# Properties predicted by machine learning for materials that may not exist (not first-principles results)

ML-r2SCAN with HSE06 band edges run on InBi on top of diamond(001) (remark: this method failed a lab check) finished: electron barrier = 4.45 eV
ML-r2SCAN with HSE06 band edges run on TiFe on top of Si(001), with segregated P (remark: this method failed a lab check) finished: electron barrier = 0.36 eV
ML-r2SCAN with HSE06 band edges run on Pd on top of AlN(0001̄) (remark: this method failed a lab check) finished: electron barrier = 3.70 eV
ML-r2SCAN with HSE06 band edges run on ZrPd₃ on top of Ge(001) (remark: this method failed a lab check) finished: electron barrier = 0.56 eV
ML-r2SCAN with HSE06 band edges run on Fe3Si on SiGe(110) (remark: this method failed a lab check) finished: electron barrier = 0.59 eV
ML-r2SCAN with HSE06 band edges run on VPt on top of Si(111), with segregated F (remark: this method failed a lab check) finished: electron barrier = 0.62 eV
ML-r2SCAN with HSE06 band edges run on TiSb on GaAs(110) (remark: this method failed a lab check) finished: electron barrier = 0.51 eV
ML-r2SCAN with HSE06 band edges run on ScGa₂ on top of InGaP₂(001) (remark: this method failed a lab check) finished: electron barrier = 0.65 eV
ML-r2SCAN with HSE06 band edges run on Cr₃Ge on top of GaN(0001) (remark: this method failed a lab check) finished: electron barrier = 0.68 eV
ML-r2SCAN with HSE06 band edges run on Ni₃Sn₄ on top of F-terminated diamond(001) (remark: this method failed a lab check) finished: electron barrier = 1.41 eV
ML-r2SCAN with HSE06 band edges run on Hf₂Ga₃ on top of InGaP₂(001) (remark: this method failed a lab check) finished: electron barrier = 0.79 eV
ML-r2SCAN with HSE06 band edges run on Lu3Si5 on 6H-SiC(0001) (remark: this method failed a lab check) finished: electron barrier = 0.98 eV
ML-r2SCAN with HSE06 band edges run on VNi₂Ga on top of AlGaN₂(101̄0) (remark: this method failed a lab check) finished: electron barrier = 1.77 eV
ML-r2SCAN with HSE06 band edges run on FeB4 on AlGaSb2(001) (remark: this method failed a lab check) finished: electron barrier = 0.46 eV
ML-r2SCAN with HSE06 band edges run on Pd₂B on top of AlN(0001) (remark: this method failed a lab check) finished: electron barrier = 2.90 eV
ML-r2SCAN with HSE06 band edges run on NbRh on top of BAs(001) (remark: this method failed a lab check) finished: electron barrier = 1.30 eV
ML-r2SCAN with HSE06 band edges run on ZrOs₂ on top of InGaAs₂(001) (remark: this method failed a lab check) finished: electron barrier = -0.14 eV
ML-r2SCAN with HSE06 band edges run on ScCu2Ga on Si(111) (remark: this method failed a lab check) finished: electron barrier = 0.24 eV
ML-r2SCAN with HSE06 band edges run on LaGa₂ on top of CdTe(001) (remark: this method failed a lab check) finished: electron barrier = 0.05 eV
ML-r2SCAN with HSE06 band edges run on ScGe on top of AlSb(110) (remark: this method failed a lab check) finished: electron barrier = 0.77 eV
ML-r2SCAN with HSE06 band edges run on InBi on top of InAlAs₂(110) (remark: this method failed a lab check) finished: electron barrier = 0.75 eV
ML-r2SCAN with HSE06 band edges run on Ta₂Si on top of α-Ga₂O₃(112̄0) (remark: this method failed a lab check) finished: electron barrier = 0.30 eV
ML-r2SCAN with HSE06 band edges run on ScZn on AlN(000-1) (remark: this method failed a lab check) finished: electron barrier = 1.64 eV
ML-r2SCAN with HSE06 band edges run on Pd₂As on top of AlGaAs₂(001) (remark: this method failed a lab check) finished: electron barrier = 1.06 eV